Surrogate-model predictions for real and hypothetical materials (not simulated directly)

We ran ML-r2SCAN with HSE06 band edges on MgB2 on InAlP2(001) (remark: this method failed a lab check) and found that its ΦBn is 0.82 eV.
When a film of Nb3Ga on H-terminated diamond(001) is calculated with ML-r2SCAN with HSE06 band edges (remark: this method failed a lab check), the ΦBn is 4.87 eV.
When GdB6 on GaAs(001) is calculated with ML-r2SCAN with HSE06 band edges (remark: this method failed a lab check; 4f levels left out), the ΦBn is 0.37 eV.
We ran ML-r2SCAN with HSE06 band edges on a film of ZrAl3 on β-Ga2O3(-201) (remark: this method failed a lab check) and found that its ΦBn is -0.33 eV.
When a film of Zr5Pb3 on Si(001), with F segregated at the interface is calculated with ML-r2SCAN with HSE06 band edges (remark: this method failed a lab check), the ΦBn is 0.32 eV.
We ran ML-r2SCAN with HSE06 band edges on a film of Sn4As3 on O-terminated diamond(001) (remark: this method failed a lab check) and found that its ΦBn is 3.12 eV.
When a film of Hf2Au on Ga2AsSb(001) is calculated with ML-r2SCAN with HSE06 band edges (remark: this method failed a lab check), the ΦBn is -0.02 eV.
We ran ML-r2SCAN with HSE06 band edges on Ti5Si3 on ZnO(000-1) (remark: this method failed a lab check) and found that its ΦBn is 0.14 eV.